We used a machine-learned model to estimate what the named method would give for every value below; these are not calculations or measurements. Some random noise has been added.

Going by ML-HSE06 hybrid DFT, the association energy (neutral pair from neutral constituents, positive = bound) for the Fe_W-Mn_i complex in 2H-WSe2 should be 2.5 eV.
At the ML-HSE06 hybrid DFT level, the association energy (neutral defects, positive = bound) for Ca on La's site next to Cu on La's site in hexagonal La2O3 (P-3m1) is 0.0 eV.
Note on a H_O-C_O pair in wurtzite beryllium oxide: association energy for neutral pair from neutral constituents (> 0 is attractive) with ML-HSE06 hybrid DFT is about 0.5 eV.
ML-HSE06 hybrid DFT E_bind for neutral pair from neutral constituents (energy cost of separating the pair) for a vacancy of W next to Mo on W's site in 2H-WSe2 (P63/mmc): -0.29 eV.
The entry for a Br substitutional on O neighboring a Pd substitutional on Ti in anatase titanium dioxide (No. 141) records the ML-HSE06 hybrid DFT pairing energy (positive means attraction) for neutral defects as 3.7 eV.
We consider W_Al–Al_i in AlN, for which the ML-HSE06 hybrid DFT complex binding energy for neutral defects (isolated defects minus complex) is -0.7 eV.
As for O-site N neighboring a vanadium interstitial in rutile GeO2, the binding energy (isolated defects minus complex) for neutral defects with ML-HSE06 hybrid DFT comes out at 3.4 eV.
